Estimated by a model fitted to DFT

SiC in F-43m, Ti migration by the vacancy mechanism, 3C, on Si's site, paired with a vacancy of Si, charge 0 / ML-predicted r2SCAN / migration barrier 5.29 eV